# Learned estimates of DFT results (not calculations)

ML-r2SCAN run on Pt2MnAl (I4/mmm, no. 139) finished: bulk modulus = 194 GPa
ML-r2SCAN run on LaRh3TeB (Cmcm, no. 63) finished: plasma frequency = 2.62 eV
ML-r2SCAN+U run on LiFeV2Se7 (Aem2, no. 39), (010) slab finished: ionization potential = 5.58 eV
ML-HSE06 run on NaZn(CO3)(OH) (Pc) finished: electronic permittivity = 2.45
ML-r2SCAN+rVV10 run on BiOCl monolayer/Pb(111) interface finished: unrelaxed work of separation = 0.29 J/m²
ML-r2SCAN run on crystalline Be3TiN4/ZrO2 interface (remark: a learned potential made the glass) finished: unrelaxed work of separation = 3.08 J/m²
ML-HSE06 on a learned potential's paths run on RbCoIrS3 (P21/m, no. 11), vacancy-mediated Rb self-diffusion, ion charge: 2, path: the easiest finished: migration barrier = 0.58 eV
ML-r2SCAN+rVV10 run on Rb2Sc6S9 (P-31m), (11-20) surface finished: surface energy = 0.70 J/m²
ML-r2SCAN+U and HSE06 run on YCdF5 (C2/c, no. 15) finished: static dielectric constant = 8.3
ML-r2SCAN run on Cu (Fm-3m), dilute Ba solute finished: heat of solution from its element = 4.31 eV
ML-HSE06 run on Li2Cr3NbS8 (P2221) finished: predicted band gap = 0.99 eV
ML-r2SCAN+rVV10 run on NaLi3Mg4Sb4 (R-3m, no. 166) finished: mean electron effective mass = 0.37 electron masses
ML-r2SCAN+rVV10 run on Zn4MnS5 (P3m1, no. 156) finished: predicted band gap = 2.35 eV
ML-r2SCAN+U run on HoFe4Cu3S9O3 (P-1) finished: bulk modulus = 92 GPa
ML-HSE06 run on Li2CdSnS4 (I-4), Sn on S's site (remark: further charges may be stable) finished: transition level above valence band (+1/0) = 1.74 eV
ML-r2SCAN run on BeMg/HfSiO4 interface (remark: a learned potential made the glass; this method failed a lab check) finished: effective work function = 3.68 eV
ML-r2SCAN+rVV10 run on Sc2Te2S homobilayer (remark: this method failed a lab check) finished: work of separation = 0.291 J/m²
ML-r2SCAN run on Sc2ZrIn (P4/mmm) finished: formation energy = -0.31 eV per atom
ML-r2SCAN run on ScTiAg (P4/nmm, no. 129) finished: predicted band gap = 0.00 eV
ML-r2SCAN run on K2CN4O5 (P21/c, no. 14), temperature: 300 finished: mean lattice thermal conductivity with one isotope of each element at 300 K by the Boltzmann equation in r2SCAN = 0.72 W/(m K)
ML-r2SCAN run on Sr2Nb2O7 (Cmc21), Nb and Sr on each other's sites, charge: 0 finished: energy to exchange two nearby atoms = 3.75 eV
ML-r2SCAN run on LaInS2 (Pmmn, no. 59), neutral vacancy on the In sublattice, In-rich finished: formation energy = 0.40 eV
ML-r2SCAN with HSE06 band edges run on GeTa2O6 (C2/c, no. 15), vacancy on the Ta sublattice, growth conditions most conducive to defect formation (remark: further charges may be stable) finished: formation energy with Fermi level in mid gap = 4.42 eV
ML-LDA run on V8BiC4 (P-3m1), neutral Bi vacancy, Bi-rich finished: formation energy = 1.11 eV